Machine-learning estimates, not calculations

- monoclinic ZrO2 (No. 14), lanthanum–lithium complex (La_{Zr}–Li_{i}): ML-estimated HSE06 hybrid DFT (remark: shallow levels aren't counted) (1-/2-) double acceptor level above the valence band 5.21 eV
- m-HfO2, iodine–oxygen complex (I_{O}–O_{i}): surrogate HSE06 hybrid DFT binding energy for (I_{O}–O_{i})[3+] from I_{O}[3+] + O_{i}[0] (energy cost of separating the pair) 1.96 eV
- h-BN, tantalum–vacancy complex (TaB–VN): estimated HSE06 hybrid DFT (remark: shallow levels aren't counted) (2+/1+) double donor level above the valence band 1.17 eV
- wurtzite AlN (No. 186), chromium diffusing interstitially, q = +1: ML-HSE06 hybrid DFT migration barrier 2.1 eV
- α-quartz SiO2 (No. 154), tin–vacancy complex (SnSi–VO): ML-predicted HSE06 hybrid DFT (remark: shallow levels aren't counted) (0/1-) acceptor level above the valence band 6.23 eV
- monoclinic Ga2O3, zirconium–cobalt complex (Zr_{Ga}–Co_{i}): ML-estimated HSE06 hybrid DFT binding energy for (Zr_{Ga}–Co_{i})[2+] from Zr_{Ga}[1+] + Co_{i}[1+] (energy cost of separating the pair) -0.46 eV
- HfZrO4 (Pc), W on Hf's site next to Zn on Hf's site, an ordered alloy: ML-estimated HSE06 hybrid DFT (remark: shallow levels aren't counted) (2+/1+) double donor level above the valence band 0.76 eV
- α-SnO (P4/nmm), In on Sn's site next to interstitial Cr: ML-predicted HSE06 hybrid DFT (remark: shallow levels aren't counted) (2+/1+) double donor level above the valence band 0.42 eV
- zincblende ZnS (No. 216), vacancy-assisted diffusion of substitutional tungsten on zinc sites, q = +2: estimated r2SCAN meta-GGA migration barrier 1.94 eV
- wurtzite GaN (P63mc), Ge on Ga's site next to Ti on Ga's site: ML-HSE06 hybrid DFT binding energy for (Ge_{Ga}–Ti_{Ga})[2+] from Ge_{Ga}[1+] + Ti_{Ga}[1+] (energy cost of separating the pair) -0.44 eV
- A-La2O3, silicon–potassium complex (Si_{La}–K_{i}): ML-estimated HSE06 hybrid DFT (remark: shallow levels aren't counted) (2+/0) transition level above the valence band 4.54 eV
- CuAu-I ordered InGaAs2 (P-4m2), Cd on Ga's site next to interstitial As, an ordered alloy: ML-HSE06 hybrid DFT binding energy for (Cd_{Ga}–As_{i})[1+] from Cd_{Ga}[1-] + As_{i}[2+] (energy cost of separating the pair) 0.83 eV
- bixbyite In2O3 (Ia-3), Ga on O's site next to Si on In's site: ML-estimated HSE06 hybrid DFT (remark: shallow levels aren't counted) (2+/0) transition level above the valence band 2.02 eV
- 4H-SiC, boron–iron complex (B_{C}–Fe_{i}): estimated HSE06 hybrid DFT binding energy for (B_{C}–Fe_{i})[1+] from B_{C}[0] + Fe_{i}[1+] (energy cost of separating the pair) 1.71 eV
- wurtzite ZnO (No. 186), aluminum–carbon complex (AlZn–CO): ML-predicted HSE06 hybrid DFT (remark: shallow levels aren't counted) (1+/0) donor level above the valence band 1.19 eV
- diamond cubic Si (Fd-3m), Zn on Si's site next to interstitial Mn: ML-HSE06 hybrid DFT binding energy for EF at the CBM (energy cost of separating the pair) 1.32 eV
- sapphire (Al2O3), carbon–iron complex (CO–FeAl): estimated HSE06 hybrid DFT binding energy for (C_{O}–Fe_{Al})[2-] from C_{O}[1-] + Fe_{Al}[1-] (energy cost of separating the pair) 0.2 eV
- InGaZnO4 (P2/m), Re on Ga's site next to interstitial Fe, an ordered alloy: estimated HSE06 hybrid DFT binding energy for (Re_{Ga}–Fe_{i})[7+] from Re_{Ga}[4+] + Fe_{i}[3+] (energy cost of separating the pair) -2.74 eV
- beta-Si3N4, antimony–tin complex (SbSi–SnSi): ML-estimated HSE06 hybrid DFT (remark: shallow levels aren't counted) (1+/1-) transition level above the valence band 3.41 eV
- α-quartz GeO2 (No. 152), vacancy-assisted diffusion of substitutional iodine on oxygen sites, q = +1: ML-HSE06 hybrid DFT migration barrier 3.71 eV
- 2H-WS2 (No. 194), silver–copper complex (AgW–CuW): ML-estimated HSE06 hybrid DFT binding energy for (Ag_{W}–Cu_{W})[3-] from Ag_{W}[1-] + Cu_{W}[2-] (energy cost of separating the pair) 0.06 eV
- molybdenite (MoS2) (No. 194), arsenic–vacancy complex (AsMo–VS): ML-HSE06 hybrid DFT (remark: shallow levels aren't counted) (0/1-) acceptor level above the valence band 0.39 eV
- Si2N2O (No. 36), iron–germanium complex (FeSi–GeSi): ML-predicted HSE06 hybrid DFT binding energy for (Fe_{Si}–Ge_{Si})[2-] from Fe_{Si}[2-] + Ge_{Si}[0] (energy cost of separating the pair) 0.14 eV
- diamond-cubic Ge (Fd-3m), P on Ge's site next to S on Ge's site: ML-estimated HSE06 hybrid DFT binding energy for EF at midgap (energy cost of separating the pair) 0.84 eV
- MgO (Fm-3m), B on Mg's site next to interstitial F: ML-HSE06 hybrid DFT binding energy for (B_{Mg}–F_{i})[2-] from B_{Mg}[1-] + F_{i}[1-] (energy cost of separating the pair) 1.04 eV
- zincblende AlAs (No. 216), fluorine–silicon complex (FAs–SiAs): ML-estimated HSE06 hybrid DFT (remark: shallow levels aren't counted) (1+/0) donor level above the valence band 1.25 eV